Estimates for ideal, clean interfaces

Q: What does ML-predicted r2SCAN+rVV10 give for the As(0001) (R-3m)/InTe(100) (Fm-3m) interface?
A: The ideal work of separation is 0.35 J m⁻².

Task: estimate the ML-predicted r2SCAN+rVV10 result for the Nb2Se3(10-1) (P21/m)/Ru5Si3(110) (Pbam) interface.
Answer: ideal work of separation 1.65 J m⁻²

Task: estimate the ML-predicted r2SCAN+rVV10 result for the Y2C3(100) (I-43d)/ScF3(100) (Pm-3m) interface (remark: this method failed a lab check: work of separation).
Answer: ideal work of separation 1.62 J m⁻²

Q: What does ML-predicted r2SCAN+rVV10 give for the CuGaSe2(101) (I-42d)/CsICl2(01-12) (R-3m) interface?
A: The ideal work of separation is 0.38 J m⁻².

Q: What does ML-predicted r2SCAN+rVV10 give for R-3m PdCoO2(01-15) on Pm-3m CsAu(110) (remark: this method failed a lab check: work of separation)?
A: The ideal work of separation is 1.14 J m⁻².

Task: estimate the ML-predicted r2SCAN+rVV10 result for the TbAs(100) (Fm-3m)/VRh3(100) (Pm-3m) interface.
Answer: ideal work of separation 3.05 J m⁻²

Task: estimate the ML-predicted r2SCAN+rVV10 result for Cu3Au(111) on YAlO3(100) (orthorhombic perovskite structure) (remark: this method failed a lab check: a work of adhesion's change between two substrates).
Answer: ideal work of separation 1.02 J m⁻²

Q: What does ML-predicted r2SCAN+rVV10 give for the Au(111) (Fm-3m)/LaRh(001) (Cmcm) interface?
A: The ideal work of separation is 2.58 J m⁻².

Q: What does ML-predicted r2SCAN+rVV10 give for the RbSmSe2(0001) (R-3m)/Sr3V2O8(01-12) (R-3m) interface?
A: The ideal work of separation is 0.42 J m⁻².

Q: What does ML-predicted r2SCAN+rVV10 give for the LaCuO3(01-12) (R-3c)/Rh(100) (Fm-3m) interface?
A: The ideal work of separation is 3.77 J m⁻².

Q: What does ML-predicted r2SCAN+rVV10 give for the Si3Ge(112) (P-4m2) [diamond structure (110)]/Y3TaO7(100) (C2221) interface?
A: The ideal work of separation is 1.5 J m⁻².

Task: estimate the ML-predicted r2SCAN+rVV10 result for I4/mmm HfH2(112) on P-31m Li2ZrF6(10-11) (remark: this method failed a lab check: work of separation).
Answer: ideal work of separation 0.7 J m⁻²